Estimates, from a fitted model

For each compound: ML-estimated modulus of compression [GPa]; ML-estimated highest phonon frequency [THz]
Sr12RuBr18O5, 31.8 11.3
C8O3N4, 8.4 71.2
Sm2Pb2O7, 163 19.4
ZrAgF5, 47.7 18.1
Mg2EuH6, 41.8 44.9
CaFeSbF, 65 10.2
Fe0.723V1.687Al0.35O4, 178 22.4
K2Sm2In2S4O19, 53 35.3